Machine-learning estimates, not calculations

orthorhombic GeSe(100)/rhombohedral Bi4Te3(10-14) by surrogate r2SCAN+rVV10 => work of separation 0.36 J/m²